Learned estimates of DFT results for materials that may not exist

compound & theory & remark & electron barrier [eV] \\
\hline
amorphous GeO2 on SiGe & ML-r2SCAN with hybrid band edges & a learned potential made the glass; this method failed a lab check & 0.92 \\